# A fitted model's guesses (not first-principles results)

## FeRh4 (R-3m), (21-31) surface
ML-r²SCAN+rVV10 results
workfunction: 5.07 eV

## cubic CdSe(110) with a cubic SnTe(110) overlayer
ML-r²SCAN+rVV10 results
remark: this method failed a lab check
ideal work of separation: 0.55 J/m2

## Zn2SnS4 (P-42m), temperature: 300
ML-r²SCAN+rVV10 results
lattice contribution to the thermal conductivity at 300 K (directional average, single isotope per element, r2SCAN + BTE): 12.1 W/mK

## crystalline Ru3W on amorphous HfO2 with 4.5 O/nm² between them
ML-r²SCAN results
remark: a learned potential made the glass; this method failed a lab check
effective work function: 4.69 eV

## stack with Pb oxide between amorphous SiO2 and amorphous HfO2
ML-r²SCAN results
remark: a learned potential made the glass; this method failed a lab check; the HfO2 is largely crystalline
threshold voltage shift ΔV_th: -0.914 V

## TiCu3 (Pmmn), (111) surface
ML-r²SCAN results
surface energy γ: 1.93 J/m2

## Pd3Sn/SiGe(001) Schottky junction
ML-r²SCAN with HSE06 band edges results
remark: this method failed a lab check
electron barrier height: 0.73 eV

## cubic Cu(100) with a cubic ZrRh3(100) overlayer, coincidence cell 3
ML-r²SCAN+rVV10 results
remark: this method failed a lab check
ideal work of separation: 3.85 J/m2

## Rh2Si/6H-SiC(0001) Schottky junction
ML-r²SCAN results
interfacial energy per unit area (γ_int): 1.39 J/m2

## BaZr2U2Ni6O17 (I4/mmm)
ML-r²SCAN+U results
remark: without LO-TO splitting
highest Γ-point phonon frequency: 763 1/cm

## amorphous Sb19Te73Se8
ML-r²SCAN+rVV10 results
remark: a learned potential made the glass
formation energy per atom (E_form): 0.05 eV atom⁻¹

## PdZn2Al (P63/mmc)
ML-r²SCAN+rVV10 results
shear modulus μ: 54 GPa

## glassy Si12S88 (at.%)
ML-r²SCAN+rVV10 results
remark: a learned potential made the glass
material density: 2.05 g/cm^3

## Ta6Al2O11 (P-3m1)
ML-r²SCAN results
remark: without LO-TO splitting
highest Γ-point phonon frequency: 798 1/cm

## Ru3Ca8N8 (C2/m)
ML-r²SCAN, quasi-harmonic to first order results
average linear CTE at 300 K (r2SCAN): 10.9 ppm/K

## PtRuU4 (C2/m), one platinum and one uranium atom with their lattice sites swapped, charge: 0
ML-r²SCAN results
swap energy ΔE_swap for two nearby atoms: 1.21 eV